tetragonal Cu2CdSnS4(001) with a cubic CoAl2O4(100) overlayer by ML-r2SCAN+rVV10 with HSE06 band edges -> valence offset (film less substrate) -1.5 eV
interface between Pt(001) and Li3PO4(110) by ML-r2SCAN+rVV10 with HSE06 band edges -> electron barrier 5.2 eV
a-Tm0.9Al0.1O1.5 gate dielectric on 4H-SiC by ML-r2SCAN with hybrid band edges (remark: a learned potential made the glass; this method failed a lab check; 4f levels left out) -> electron barrier 0.2 eV
TaLiS4 [Pm] by ML-HSE06 -> predicted band gap 1.3 eV
F5SbV [P42/mcm, No. 132] by ML-r2SCAN+U -> energy of formation -2.6 eV per atom
C14H8CuN8 [Cc, No. 9] by ML-r2SCAN+rVV10 -> mean lattice thermal conductivity with one isotope of each element at 300 K by the Boltzmann equation in r2SCAN 1.1 W/(m K)
GaPdSn [F-43m, No. 216] by ML-r²SCAN -> plasma frequency 7.6 eV
CMn2N4Si [P-1, No. 2] by ML-DD-r2SCANH -> predicted band gap 3.0 eV
MnBr2·6H2O [C2/m, No. 12] by ML-HSE06 -> predicted band gap 4.8 eV
ML HfS2 contacted by Ag(111) by ML-r2SCAN+rVV10 with HSE06 band edges (remark: this method failed a lab check) -> electron barrier 0.2 eV
rhombohedral CaPtF6(01-12) with a rhombohedral RbTmS2(10-14) overlayer by ML-r2SCAN+rVV10 with HSE06 band edges (remark: 4f levels left out) -> valence offset (film less substrate) 3.1 eV
HfCo4Si2 [P42/mnm], (310) surface by ML-RPBE -> adsorption energy of C by RPBE 1.6 eV
SbV15 [Pm-3m, No. 221] by ML-r²SCAN -> plasma frequency 3.6 eV
Al3Au2Ga [P-4m2, No. 115] by ML-r²SCAN -> plasma energy in r2SCAN 7.5 eV
AcY3N4 [P2/c] by ML-r²SCAN -> hole mass 0.6 m_e
Ca2O3Pd3S6Sr [P4/nmm, No. 129] by ML-HSE06 -> shear modulus 31 GPa
BiO4Sb [P-1, No. 2], H_i by ML-HSE06 (remark: further charges may be stable) -> transition level above valence band (0/-1) 3.3 eV
ML GaSe contacted by Cd(10-10) by ML-r2SCAN+rVV10 with HSE06 band edges (remark: this method failed a lab check) -> electron barrier 0.7 eV
interface of Ga0.5In0.5As with Al0.75Ga0.25As0.375Sb0.625, (001) orientation, at the in-plane lattice constant of GaAs by ML-HSE06 + SOC (remark: this method failed a lab check) -> hole barrier from the first layer into the second -0.3 eV
C16H10HgN4S4 [Cc, No. 9] by ML-HSE06 -> electronic permittivity 3.4
CrCu2S4Si [I-42m, No. 121], neutral V_S, S-rich by ML-r²SCAN -> defect formation energy 2.9 eV
BaSi2Zn2 [I4/mmm, No. 139], (1 0 1) face by ML-r2SCAN+rVV10 -> work function 2.2 eV
interface of AlSb0.3125As0.6875 with GaAs, (001) orientation, at the in-plane lattice constant of InAs0.5P0.5 by ML-HSE06 + SOC (remark: this method failed a lab check) -> electron barrier from the first layer into the second -0.6 eV
a-Al0.47Si0.46Ta0.07O1.8 by ML-r²SCAN (remark: a learned potential made the glass) -> formation energy -3.0 eV/atom
H7C6SN3O [Cc, No. 9] by ML-r2SCAN+rVV10 -> predicted band gap 2.8 eV
BaPb2H2(CO3)2 [R-3m, No. 166], V_Pb by ML-r2SCAN with HSE06 band edges (remark: further charges may be stable) -> transition level above valence band (0/-1) 1.1 eV
Li3NaNb2O12Ta2 [Pn-3, No. 201], (1 0 0) face by ML-r²SCAN -> ionization potential 6.2 eV
Bi2Hf6Ru [P-62m, No. 189] by ML-r²SCAN -> plasma frequency 3.2 eV
Al2CuO4 [P4122, No. 91] by ML-r2SCAN+U and HSE06 -> static permittivity 10
Ca2CuFeO3S [P4/nmm], Fe migration by the interstitial mechanism, charge: 2, path: the easiest by ML-HSE06 on a learned potential's paths -> migration barrier 0.9 eV
Cd3STe2 [Cc, No. 9] by ML-r²SCAN -> electronic permittivity by r2SCAN 7.0
BiClTl [Fmm2, No. 42], (0 1 0) face by ML-r²SCAN -> ionization potential 4.6 eV